Formula; Functional; Remark; Young's modulus [GPa]
a-C:H (16 at.% H, ρ = 2.384 g/cm³); ML-r²SCAN+rVV10; a learned potential made the glass; 326
a-Si-Sr-Al-O-N (cation ratio Si:Sr:Al = 81:9:10, N/(N+O) = 0.23); ML-r²SCAN+rVV10; a learned potential made the glass; 99
a-SiN (atomic ratio Si:N = 48:52, ρ = 2.994 g/cm³); ML-r²SCAN+rVV10; a learned potential made the glass; 258
a-LaZrYScOx (La:Zr:Y:Sc = 49:24:16:11); ML-r²SCAN+rVV10; a learned potential made the glass; 100